Crystal, Space group, System, Functional, Remark, Result
Li2NNbO2, C2/c, W_Nb, ML-r2SCAN with HSE06 band edges, further charges may be stable, ε(+/0) − Ev 2.66 eV
Li4Nb3O12Ta, R3, F_O, ML-r2SCAN with HSE06 band edges, further charges may be stable, ε(+/0) − Ev 4.32 eV
CuSe2(101) on top of cubic C(111), -, -, ML-r2SCAN+rVV10 with HSE06 band edges, this method failed a lab check, electron injection barrier 3.83 eV
As4BeCdSi2, I-4, 300 K, ML-r2SCAN, -, phonon thermal conductivity of the isotopically pure crystal 17.2 W/m·K
Ir2AlSi, P4/nmm, -, ML-r2SCAN, -, predicted band-gap energy 0.00 eV
Ta12Sb3Se2, Cmmm, -, ML-r2SCAN, -, compression modulus 78 GPa
C14H14N2Na2O5, Pc, "N vacancy migration, ion charge: 3, path: the easiest", ML-r2SCAN on a learned potential's paths, -, migration barrier 1.32 eV
RbTlZrSe3, P21/m, -, ML-r2SCAN+rVV10, -, electron band mass 0.99 mₑ
Fm-3m LiF(100) on Cmc21 Ge2ON2(110), -, -, ML-r2SCAN+rVV10 with HSE06 band edges, -, valence band discontinuity ΔEv (positive if higher in LiF) -3.13 eV
Hg3Na6SSi3Te12, P2, -, ML-r2SCAN and r2SCAN+rVV10, -, ε(0) 13.8
MgGeP2(110) on CuRhO2(01-12), -, -, ML-r2SCAN+rVV10 with HSE06 band edges, -, valence band discontinuity ΔEv (positive if higher in MgGeP2) 0.29 eV
Cu2O5V, Cmce, -, ML-r2SCAN+U, -, compression modulus 94 GPa